# Machine-learning estimates for possibly hypothetical materials

With ML-r2SCAN meta-GGA, we obtain for trigonal Zr₃Re₂Ga in P3̄m1 a plasma energy of 3.88 eV.

Calculations on TaLa on amorphous ZrO2 with ML-r2SCAN meta-GGA (remark: a learned potential made the glass) yield a rigid work of separation of 3.35 J m-2.

With ML-r2SCAN meta-GGA, we obtain for trigonal ZrGe₂N₄ in P3̄m1 a bulk modulus B of 97 GPa.

Calculations on monoclinic Ca₄HgO₅ in C2/m with ML-HSE06, on the structure from r2SCAN+U yield a high-frequency dielectric constant of 3.94.

Calculations on F on O's site in Sc2O3 in Ia-3 with ML-r2SCAN with HSE06 band edges (remark: further charges may be stable) yield a (0/-) charge transition level above the VBM of 5.44 eV.

With ML-r2SCAN+rVV10, we obtain for amorphous (Ta₂O₅)₀.₂₉₅(La₂O₃)₀.₂₅₆(HfO₂)₀.₄₅ (remark: a learned potential made the glass) an elastic modulus of 100 GPa.

With ML-r2SCANh, we obtain for monoclinic Al₂Ge₂O₇ in C2/c a high-frequency dielectric constant of 2.91.

With ML-r2SCAN meta-GGA, we obtain for Ca in Al at 500 K a grain boundary segregation free energy of -1.11 eV.

With ML-r2SCAN meta-GGA, we obtain for the (100) surface of BaEr4Si5O17 in P21/m a surface formation energy of 1.08 J m-2.

Calculations on a (101) slab of monoclinic LaRuGa₂ in P2₁/m with an ML model of the study of adsorption in HSE06+D4 (starting from r2SCAN's structures) yield a HSE06-D4 adsorption energy of NH₃ of -0.97 eV.

With ML-r2SCAN meta-GGA, we obtain for Ru-doped Ta at 550 K a grain boundary segregation free energy of -0.44 eV.

Calculations on amorphous As₁₁Te₇₃Se₁₆ with ML-r2SCAN with HSE06's shift (remark: a learned potential made the glass; this method failed a lab check) yield a predicted Tauc gap of 0.59 eV.

Calculations on a (0001) slab of rhombohedral Rh₄Ge in R3̄m with ML-RPBE yield a ΔE_O (RPBE) of 0.74 eV.

Calculations on monoclinic Sc₆GeP₂S₃ in C2/m with ML-r2SCAN meta-GGA yield a formation energy from the elements of -1.81 eV atom⁻¹.

Calculations on V at infinite dilution in cubic niobium in Im3̄m with ML-r2SCAN meta-GGA yield a heat of solution with respect to the pure elemental solute of 0.25 eV.

Calculations on a (110) slab of orthorhombic Co₂NiPt in Cmcm with ML-r2SCAN meta-GGA yield a surface formation energy of 2.16 J m-2.

With ML-r2SCAN meta-GGA, we obtain for a (010) slab of monoclinic ZnBCaS in Cc an IP of 4.02 eV.

With an ML model of a dielectric-dependent hybrid + spin-orbit coupling, we obtain for the YAl₀.₅Sc₀.₅O₃–Na₀.₅Ag₀.₅SbO₃ heterointerface grown on KSbO₃(001) (remark: this method failed a lab check) a band offset VBM(YAl₀.₅Sc₀.₅O₃) − VBM(Na₀.₅Ag₀.₅SbO₃) of -0.75 eV.

Calculations on trigonal MgCo₄CuO₈ in P3m1 with ML-HSE06 hybrid DFT yield a high-frequency dielectric constant of 5.51.

Calculations on amorphous Ga₂₃N₁₆H₆₁ (1.970 g/cc) with ML-r2SCAN meta-GGA (remark: a learned potential made the glass) yield a low-frequency dielectric constant of 8.0.

With ML-r2SCAN+rVV10 with HSE06 band edges, we obtain for P42/mnm SnO2(100) on P3121 Te(10-10) a band offset VBM(SnO₂) − VBM(Te) of -3.34 eV.

With ML-DD-r2SCANH with spin-orbit coupling, we obtain for orthorhombic KSi₃As₃ in Pbam a predicted electronic band gap of 2.02 eV.

With ML-HSE06 + spin-orbit coupling, we obtain for the AlGaAs (Al fraction 0.25)–AlAs heterointerface grown on Ge(110) (remark: this method failed a lab check) a band offset CBM(AlAs) − CBM(Al₀.₂₅Ga₀.₇₅As) of -0.10 eV.

With ML-r2SCAN+rVV10 with HSE06 band edges, we obtain for NiAl(110)/YVO₄(110) a φBn of 0.31 eV.

Calculations on amorphous (Al₂O₃)₀.₅₃₈(B₂O₃)₀.₃₄₉(MgO)₀.₁₁₃ with ML-r2SCAN+rVV10 (remark: a learned potential made the glass) yield an elastic modulus of 108 GPa.

Calculations on NiAl(110)/NbC(110) with ML-r2SCAN+rVV10 (remark: this method failed a lab check) yield an interfacial cleavage energy of 3.53 J m-2.

With ML-r2SCAN+rVV10 with HSE06 band edges, we obtain for the Fm3̄m NaCl(110)/R3̄m YOF(0001) heterojunction a band offset VBM(NaCl) − VBM(YOF) of -0.24 eV.

With ML-r2SCAN+rVV10, we obtain for a neutral Fe vacancy in Dy3FeGaS7 in R-3 (Fe-rich) a formation energy of 0.97 eV.

With ML-r2SCAN meta-GGA, we obtain for double perovskite Nd₂MgIrO₆ a formation energy from the elements of -2.73 eV atom⁻¹.

Calculations on the P3₁21 GeO₂(101̄0)/Ia3̄ Sc₂O₃(110) heterojunction with ML-r2SCAN+rVV10 with HSE06 band edges yield a band offset VBM(GeO₂) − VBM(Sc₂O₃) of -0.75 eV.

With ML-r2SCAN+rVV10, we obtain for a (101̄) slab of monoclinic Ac₂MgTiTe₆ in P2₁/c an IP of 4.95 eV.

With ML-r2SCAN+rVV10, we obtain for P4̄m2 InGaP₂(112) [zincblende (110)] on top of Pm3̄m RuAl(110) (remark: this method failed a lab check) a work of separation (WoS) of 2.87 J m-2.